formula & space group & method & result \\
\hline
VN (100)/ZrS$_{2}$ monolayer & - & ML-r²SCAN+rVV10 & unrelaxed W$_{sep}$ 0.86 J/m^2 \\
Cr2 Mn1 O12 Sn2 Te1 & P2$_{1}$/m, No. 11 & ML-DFT-HSE06 & optical dielectric constant 4.82 \\